## intermetallic ZrPd9Tl2 (R-3m), pair of Tl_Zr and Zr_Tl antisite defects, charge: 0
ML-DFT (r2SCAN) results
total energy change on exchanging the positions of two nearby atoms: 0.49 eV